Neural-network predictions for materials that may not exist.

When Tl₂Ag₂GeS₄ (C222, orthorhombic) is calculated with ML-hybrid DFT (HSE06), the predicted band gap is 1.71 eV.

We ran ML-hybrid DFT (HSE06) on Sr₃V₃P₃IrO₂₀ (Pmmn, orthorhombic) and found that its predicted band gap is 1.86 eV.